Estimates for ideal, clean interfaces

[ML-estimated r²SCAN+rVV10] Y5Ge3 (10-10) (P63/mcm) on TaAs (001) (I41md): work of separation (WoS) = 3.41 J/m^2
[ML-estimated r²SCAN+rVV10] P-3m1 Ag2F(01-11) on C2/c Nb2O5(001) (remark: this method failed a lab check: work of separation): work of separation (WoS) = 1.26 J/m^2